ML estimates for materials that may not exist:

| Crystal | Symmetry | Method | Photon energy at which the direct absorption coefficient reaches 1 μm⁻¹ [eV] |
|---|---|---|---|
| Ba2IBrF2 | P4mm | ML-r2SCAN+rVV10 shifted to the HSE06 gap | 5.89 |